Rough figures, taken from calculations and perturbed at random.

As for a silicon substitutional on hafnium complexed with an oxygen-site vacancy in polar orthorhombic HfO₂ (No. 29), the trap level Et − Ev (-/2-) with approximate r2SCAN comes out at 4.46 eV.
The approximate HSE06 number for the trap level Et − Ev (7+/5+) of a nitrogen substitutional on oxygen complexed with a tungsten substitutional on indium in InGaZnO₄ (No. 10, an ordered alloy) (remark: N_O–W_In(+7) has rearranged away from the named sites; N_O–W_In(+7) may not be converged; N_O–W_In(+5) is lower with its parts further apart; the host may rearrange around N_O–W_In(+5); N_O–W_In(+5) may not be converged) is 0.64 eV.
Note on N on O's site next to N on O's site in cubic Y2O3 (Ia-3) (remark: N_O–N_O(+4) may not be converged; the host may rearrange around N_O–N_O(+4)): trap level Et − Ev (4+/3+) with approximate r2SCAN is about -0.31 eV.
The predicted trap level Et − Ev (+/0) for a magnesium substitutional on gallium complexed with a hydrogen interstitial in monoclinic Ga₂O₃, using approximate HSE06, is 0.5 eV.
In the approximate PBE0 description of a carbon substitutional on oxygen complexed with a gallium substitutional on indium in bixbyite In₂O₃ (No. 206), the trap level Et − Ev (4+/3+) is about 2.2 eV.
Method: approximate r2SCAN; property: trap level Et − Ev (+/0); structure: C on Si's site next to C on Si's site in 3C-SiC (F-43m); value: 0.27 eV.
The trap level Et − Ev (-/2-) for B on Si's site next to B on Si's site in 3C-SiC (F-43m), according to approximate r2SCAN, is 1.0 eV.
For a system consisting of a nitrogen substitutional on oxygen complexed with an yttrium substitutional on zirconium in HfZrO₄ (No. 7, an ordered alloy), the approximate r2SCAN trap level Et − Ev (2+/+) is about 0.87 eV.
